Q: What does ML-HSE06 + spin-orbit coupling give for In0.25Ga0.75As/In0.5Al0.375Ga0.125As on GaSb(001) (remark: this method failed a lab check)?
A: The conduction band lineup (second layer measured from the first layer) is 0.37 eV.

Task: estimate the ML-r²SCAN result for tetragonal SnMn$_{11}$SbAs$_{4}$ (I4mm).
Answer: formation energy -0.28 eV atom⁻¹

Task: estimate the ML-r2SCAN+rVV10 result for triclinic C$_{16}$H$_{20}$RhI$_{8}$Te$_{6}$ (P-1).
Answer: estimated energy gap 0.11 eV

Q: What does ML-r2SCAN with HSE06 band edges give for the point defect $\mathrm{P_{C}}$ in monoclinic Y$_{4}$C$_{7}$ (P2$_{1}$/c) (defect formation energy minimized over growth conditions) (remark: further charges may be stable)?
A: The formation energy for E$_{F}$ in the middle of the band gap is -0.19 eV.

Task: estimate the ML-r²SCAN result for tetragonal Rh$_{4}$Cr$_{3}$Mo (I4/mmm).
Answer: formation energy -0.12 eV atom⁻¹

Task: estimate the ML-r²SCAN result for Ge as a dilute alloying solute in cubic iridium (Fm-3m).
Answer: solution energy relative to the elemental solute 0.46 eV

Q: What does ML-r²SCAN give for a crystalline molybdenum mononitride/a-HfSiO$_{4}$ gate stack (remark: a learned potential made the glass)?
A: The ideal work of separation with unrelaxed surfaces is 1.39 J m⁻².

Q: What does ML-r2SCANh give for tetragonal Mg$_{4}$Ta$_{4}$Si$_{3}$Sn$_{3}$O$_{26}$ (I4$_{1}$/amd)?
A: The high-frequency dielectric constant ε$_{∞}$ is 3.58.

Q: What does ML-HSE06 on a learned potential's paths give for O migration by the vacancy mechanism in CaSrTi2O6 (I4mm) (charge: -2, path: the easiest)?
A: The migration energy barrier is 0.45 eV.

Task: estimate the ML-r2SCAN+U result for Cu5NiSn3P4O20 (P-1).
Answer: estimated energy gap 0.35 eV

Task: estimate the ML-r2SCAN+rVV10 result for rhombohedral Al$_{8}$In$_{3}$CoSb$_{12}$ (R3).
Answer: modulus of rigidity 24.6 GPa

Task: estimate the ML-r²SCAN result for In2Na3S6Sc (No. 12).
Answer: electron effective mass 0.69 m₀